GaKTe2 [P2_1/c, #14] by ML-r2SCAN+rVV10 -> CBM effective mass 0.6 m_0
As2MgNi7 [I4/mmm, #139], Ni vacancy hopping, path: the easiest by ML-r2SCAN on a learned potential's paths -> migration energy barrier 0.8 eV
AgLi2O8Rh3Ru [C2/m, #12] by ML-r2SCAN -> CBM effective mass 5 m_0
O5SnTi2(101) surface [Pnma, #62], from the bulk band edges by ML-r2SCAN -> ionization energy 5.4 eV